Machine-learning estimates, not calculations

Pm-3m YAg(110) on R-3m CuCrO2(11-20) / ML-r²SCAN+rVV10 (remark: this method failed a lab check: work of separation) / ideal work of separation: 2.7 J/m^2